Approximate values from a learned model (not simulated directly).

With ML-r²SCAN+rVV10 shifted to the HSE06 gap, we obtain for Cs6Rb2AgBBr10 (I4mm) a predicted onset above band gap of 0.163 eV.